{"compound": "C₂₇H₂₇NO₄", "space_group": "P1", "method": "ML-r2SCAN+rVV10", "hole effective mass [mₑ]": 13.3}
{"compound": "BiGaO₃", "space_group": "P4mm", "method": "ML-r²SCAN", "effective mass of electrons [mₑ]": 0.31}
{"compound": "K₂NaFe₃O₆(011)", "space_group": "Cmc2₁", "method": "ML-r²SCAN", "ionization potential (IP) [eV]": 3.55}
{"compound": "a-Ge₁₇Sb₁₂Ga₅₁Se₂₀", "method": "ML-r2SCAN+D3", "remark": "a learned potential made the glass", "estimated bandgap without tail states [eV]": 1.45}
{"compound": "AlGaN (Al fraction 0.0625)/CdZnO (Cd fraction 0.125) heterojunction, coherently strained to (0001)-oriented Mg₀.₂₅Zn₀.₇₅O", "method": "ML-HSE06+SOC", "remark": "this method failed a lab check", "conduction band offset Ec(second layer) − Ec(first layer) [eV]": -0.69}
{"compound": "amorphous Ge30Sb9Sn4Se57", "method": "ML-r²SCAN", "remark": "a learned potential made the glass", "low-frequency dielectric constant": 19.0}
{"compound": "cubic KMgF₃ (100)/fcc Ni (110) interface", "method": "ML-r2SCAN+rVV10", "remark": "this method failed a lab check", "work of separation [J/m2]": 1.04}
{"compound": "AlTc/amorphous Al₂O₃ gate stack, interfacial oxygen 2 nm⁻²", "method": "ML-r²SCAN", "remark": "a learned potential made the glass", "unrelaxed interfacial separation energy per unit area [J/m2]": 2.25}
{"compound": "Ni₃Si/Ga₂AsP (001)", "method": "ML-r²SCAN", "specific interfacial energy [J/m2]": 1.18}
{"compound": "amorphous 90.1SiO₂–5.5Nb₂O₅–4.4B₂O₃ (mol%)", "method": "ML-r2SCAN+rVV10", "remark": "a learned potential made the glass", "Young's modulus [GPa]": 58}
{"compound": "Na2GeBi2SbSe8", "space_group": "I-4m2", "method": "ML-HSE", "estimated E_gap [eV]": 0.00}
{"compound": "double perovskite Sr₂GdSbO₆(101̄)", "system": "from the bulk band edges", "method": "ML-r²SCAN", "ionization potential (IP) [eV]": 6.14}
{"compound": "Cu₃PO₄(0001)", "space_group": "P3̄m1", "method": "ML-r²SCAN", "ionization potential (IP) [eV]": 4.91}
{"compound": "Sc₄Ge₅Te₃Se₁₉", "space_group": "C2/m", "system": "N_Se center, at the defect's most favorable μ limit", "method": "ML-r2SCAN+rVV10 with HSE06 band edges", "remark": "further charges may be stable", "formation energy (EF = Eg/2) [eV]": 2.56}
{"compound": "Ho/InGaAs₂ (001)", "method": "ML-r²SCAN", "specific interfacial energy [J/m2]": -3.59}
{"compound": "Rb₁₀Os₅S₁₀I₁₂Br₈", "space_group": "P1", "method": "ML-r2SCAN+rVV10", "hole effective mass [mₑ]": 6.3}